Estimated by a model fitted to DFT

Compound  Space group  System  Theory  Remark  Result
hexagonal boron nitride  -  S_N-Ta_B  ML-HSE06  -  binding energy (positive if they attract) (Fermi level at the valence band's top) -1.45 eV
hexagonal lanthanum oxide  No. 164  C_La-Ta_La  ML-predicted HSE06  shallow levels aren't counted  transition level above valence band (+4/+3) 0.36 eV